Estimates, from a fitted model

Columns: ML-estimated linear thermal expansion coefficient [×10⁻⁶ K⁻¹]; ML-estimated room-temperature thermal conductivity [W/(m K)]; ML-estimated highest Γ-point phonon frequency [THz]
Ni4YIn3O10: 10.3, 3.62, 20
Nd2Dy3Co2Ge6: 12.2, 3.51, 7.9
Al(RhB)2: 9.8, 21.9, 22
MgGa2GeSe6: 9.3, 1.18, 10
COZr2: 8.5, 37.1, 18
CeMg2: 15.8, 12.1, 7.3
Mg0.63Pd1.37: 14.1, 63, 8.1
SrZrSb3Cl3F30: 29.4, 0.96, 25
CsGaO2 [Pna2_1, orthorhombic]: 14.7, 2.88, 22
Co2Os3O8: 6.6, 11.2, 21
Fe(RhO2)3: 7.8, 9.7, 20
CeCo3As4: 12.7, 6.1, 9.0
Rb2HfAg10S8: 22.6, 0.282, 10
Mo0.9W0.1Te2: 8.9, 13.6, 8.7
Al0.89Y0.11N: 4.9, 5.9, 25
Pt0.5Sn0.5O2: 4.5, 28.6, 23